Output of a DFT surrogate for real and hypothetical materials

the KTaO3/BaHfxTi1−xO3 (x = 0.25) heterojunction grown on PbSn0.5Ti0.5O3(001) was studied in an ML model of a dielectric-dependent hybrid with spin–orbit coupling (remark: this method failed a lab check), where its CBM of BaHf0.25Ti0.75O3 relative to KTaO3 equals -0.20 eV.
Within an ML model of a dielectric-dependent hybrid with spin–orbit coupling, BiScO3/La0.5Y0.5Sc0.5In0.5O3 on KNb0.75Sb0.25O3(001) (remark: this method failed a lab check) is found to have a CBM of La0.5Y0.5Sc0.5In0.5O3 relative to BiScO3 of 2.01 eV.